| formula | symmetry | theory | bulk modulus [GPa] |
|---|---|---|---|
| ScCoRh | P-62m | ML-r2SCAN | 152 |
| GdMnTeO<sub>6</sub> | C2/c, no. 15 | ML-r²SCAN+U | 140 |
| CuScSe2 | Pnma | ML-r2SCAN | 72 |
| MnCu<sub>2</sub>O<sub>5</sub> | Cmcm, no. 63 | ML-r²SCAN+U | 127 |
| Zr4GaCo | P4/mmm | ML-r2SCAN | 112 |
| Zr<sub>3</sub>NiIr<sub>2</sub>Ga<sub>2</sub>Cu | Amm2, no. 38 | ML-r2SCAN | 173 |
| LaAu<sub>9</sub>Zn<sub>3</sub> | C2/m, no. 12 | ML-r2SCAN | 122 |
| VWB<sub>2</sub> | Amm2, no. 38 | ML-r2SCAN | 327 |